Er2Cu3InGe4 (P-4m2, No. 115) was studied in ML-r2SCAN, where its interband ε2 (2 eV) equals 25.

Within ML-r2SCAN, ZrTa2Ga2 (P4/mbm, No. 127) is found to have an interband ε2 (2 eV) of 15.